# Approximate values from a learned model for known or invented materials (not first-principles results)

With ML-DFT-r2SCAN, we obtain for Ni3B4O9 (Cm, #8) an elastic shear modulus of 72 GPa. Calculations on Na3Li2GaMo4O16 (I-42d, #122) with ML-DFT-r2SCAN yield an elastic shear modulus of 18 GPa. Calculations on SrCu2GeSe4 (I-42m, #121) with ML-DFT-r2SCAN yield an elastic shear modulus of 18 GPa. With ML-r2SCAN+rVV10, we obtain for C7H5ClO3 (P21/c, #14) an elastic shear modulus of 7 GPa.